Machine-learning estimates, not calculations

estimated HSE06 predicts that Pd_int with charge 0 in zinc-blende ZnS has a rate-limiting migration barrier of 0.57 eV.